crystal	space group	functional	conduction-band effective mass [mₑ]
FrCu2Cl3	P-1	ML-r2SCAN+rVV10	0.4